None of the values below was calculated or measured; each is a machine-learned estimate of what the named method would yield. Some random noise has been added.

The entry for Ge on Si's site next to interstitial vanadium in HfSiO4 (I41/amd) records the ML-estimated HSE E_bind (neutral pair from neutral constituents, positive = bound) as 1.13 eV.
In the ML-estimated r²SCAN description of the Ag(111)/Al2O3(0001) (corundum type) interface with 2.2 atoms of carbon per square nanometre (remark: not checked against measurements), the work of separation after relaxation is 0.6 J/m2.
The association energy (positive = bound) for neutral pair from neutral constituents obtained with ML-estimated HSE for a sodium interstitial defect adjacent to a sodium interstitial defect (Naᵢ–Naᵢ) in 3C-SiC is 1.5 eV.
Q: What is the ML-estimated r²SCAN+rVV10 interfacial work of separation for Cr(110) on TaN(10-10) (tungsten carbide type) with 0.83 ML of fluorine between them (remark: this method has passed no lab check, and failed one on pairs that react)? A: 0.55 J/m2.
According to ML-estimated r²SCAN, the interfacial work of separation (both surfaces relaxed, impurity retained by the one that binds it more strongly) for RuAl(110) bonded to rock salt-type TiC(001) with 13.4 atoms/nm² of chlorine in between (remark: not checked against measurements) equals 1.0 J/m2.
Within ML-estimated r²SCAN, the bulk-to-interface transfer energy (dopant energy at the best interface site minus that in the semiconductor) for the Hf_i defect at the interface of Ni2Ga3 on Si(100) (remark: an idealized interface) comes to -2.68 eV.
What does ML-estimated r²SCAN give for the segregation energy (minimum dopant energy over interface sites minus its energy within the semiconductor) of one boron atom in an interstitial position located at the Si(111)/RhGa (relaxed from COD 1540930) boundary (remark: an idealized interface)? -2.32 eV.
For the work of separation of Sc(0001) bonded to Ta-terminated CuAl2-type Ta2B(001) with sulfur at 1.10 monolayer coverage in between (remark: not checked against measurements), ML-estimated r²SCAN yields about 2.6 J/m2.
This section concerns the Ni_i defect where a-Y2O3 meets Si(100) (remark: an idealized interface; a learned potential made the glass), whose dopant segregation energy in ML-estimated r²SCAN is about -0.1 eV.
This section concerns Re(0001) bonded to HfO2(101) (tetragonal zirconia type) with 0.43 ML of hydrogen in between (remark: not checked against measurements), whose relaxed work of separation (impurity left on the energetically preferred surface) in ML-estimated r²SCAN is about 0.6 J/m2.
The ML-estimated HSE result for the pair binding energy (energy of the isolated neutral defects minus that of the neutral pair) of an extra hafnium atom on the monolayer directly beside a single lithium adatom in monolayer MoTe2 is about 1.3 eV.
Evaluating the E$_{bind}$ (neutral pair from neutral constituents, energy released on pairing) for a Na substitutional complexed with a Cl substitutional in silicon-I with ML-estimated HSE gives about 3.2 eV.
